Machine-learning estimates, not calculations

ML-HSE predicts that B on Ti's site next to Ge on Sr's site in tetragonal SrTiO3 (I4/mcm) has a binding energy (positive if they attract) (B_Ti(+1) + Ge_Sr(+2) → B_Ti–Ge_Sr(+3)) of 0.47 eV.
ML-estimated HSE gives the As-B pair (AsSi–BSi) in quartz (SiO2) (No. 154) (remark: shallow levels aren't counted) a transition level below conduction band (+1/0) of 7.05 eV.
ML-estimated r²SCAN gives W migration by the vacancy mechanism in Ru (P63/mmc) (hcp, on Ru's site, paired with a vacancy of Ru) a migration barrier of 2.44 eV.
surrogate HSE predicts that the C-Sr pair (CHf–SrHf) in ordered Hf0.5Zr0.5O2 (No. 7) (ordered arrangement of the alloy atoms) has a binding energy (positive if they attract) (C_Hf(-4) + Sr_Hf(-2) → C_Hf–Sr_Hf(-6)) of -0.42 eV.
ML-r²SCAN gives diffusion of the P_Co-V_Co complex in hcp Co (No. 194) a migration barrier of 0.86 eV.
ML-estimated HSE predicts that the Be-Si pair (Be_Si–Si_i) in β-Si3N4 (remark: shallow levels aren't counted) has a transition level above valence band (-2/-4) of 5.69 eV.
surrogate HSE gives the Mg-Ta pair (MgSc–TaSc) in cubic Sc2O3 a binding energy (positive if they attract) (Mg_Sc(-1) + Ta_Sc(+2) → Mg_Sc–Ta_Sc(+1)) of 0.63 eV.
ML-r²SCAN predicts that Co migration by the vacancy mechanism in TiSi2 (Fddd) (C54, on Si's site, paired with a vacancy of Si) has a migration barrier of 1.36 eV.